{"formula": "RbMnSb", "sg": "P4/nmm", "xc": "ML-HSE06 hybrid DFT", "Δn": 0.463}
{"formula": "CaInSbSe", "sg": "R3m", "xc": "ML-HSE06 hybrid DFT", "Δn": 0.307}
{"formula": "Zn2SeTe", "sg": "P-4m2", "xc": "ML-r²SCANh, of the electrons alone, at long wavelengths", "Δn": 0.006}
{"formula": "NbNiIn", "sg": "F-43m", "xc": "ML-HSE06 hybrid DFT", "Δn": 0.006}
{"formula": "SrGa(SO4)2", "sg": "C2/m", "xc": "ML-r2SCAN meta-GGA", "Δn": 0.030}
{"formula": "Ba3FeCrO7", "sg": "I4mm", "xc": "ML-PBEsol+U, on the structure from r²SCAN+U, of the electrons alone, at long wavelengths", "Δn": 0.165}
{"formula": "Mg3SO6", "sg": "R-3", "xc": "ML-r²SCAN, of the electrons alone, at long wavelengths", "Δn": 0.007}
{"formula": "Zn4SiGe3As8", "sg": "C222", "xc": "ML-HSE06 hybrid DFT", "Δn": 0.028}
{"formula": "PbBi2Nb2O9", "sg": "Cmc21", "xc": "ML-HSE06 hybrid DFT", "Δn": 0.055}
{"formula": "Cs2TlInSbAs", "sg": "P21", "xc": "ML-HSE06 hybrid DFT", "Δn": 0.726}
{"formula": "MgMn2(N2O7)2", "sg": "P1", "xc": "ML-HSE06 hybrid DFT", "Δn": 0.216}
{"formula": "KLiMg(PO4)F", "sg": "P21/c", "xc": "ML-HSE06 hybrid DFT", "Δn": 0.010}
{"formula": "Sr4MnRuO8", "sg": "Cmmm", "xc": "ML-HSE06 hybrid DFT", "Δn": 0.056}
{"formula": "Gd2MgZn2Te6", "sg": "Fmm2", "xc": "ML-r²SCAN and r²SCAN+rVV10", "Δn": 0.128}
{"formula": "Na2Be2Si3O9", "sg": "P21/m", "xc": "ML-r²SCAN, of the electrons alone, at long wavelengths", "Δn": 0.015}
{"formula": "LaF3", "sg": "P-3c1", "xc": "ML-HSE06 hybrid DFT", "Δn": 0.019}
{"formula": "NASICON-type NaZr2(PO4)3", "xc": "ML-HSE06 hybrid DFT", "Δn": 0.025}
{"formula": "Ra2AuScO6", "sg": "Fm-3m", "xc": "ML-HSE06 hybrid DFT", "Δn": 0.000}
{"formula": "Tl2AlF5", "sg": "Cmcm", "xc": "ML-r2SCAN meta-GGA", "Δn": 0.064}
{"formula": "Na3TeF", "sg": "Pm-3m", "xc": "ML-HSE06 hybrid DFT", "Δn": 0.021}
{"formula": "Mg6ZnCd2Se9", "sg": "Cc", "xc": "ML-HSEsol, of the electrons alone, at long wavelengths", "Δn": 0.010}
{"formula": "RbSn2F5", "sg": "I4/mcm", "xc": "ML-HSE06 hybrid DFT", "Δn": 0.088}
{"formula": "CdAgTiNO6", "sg": "F-43m", "xc": "ML-HSE06, of the electrons alone, at long wavelengths", "Δn": 0.008}
{"formula": "In4Ag3As2Se6O32", "sg": "P1", "xc": "ML-r2SCAN meta-GGA", "Δn": 0.167}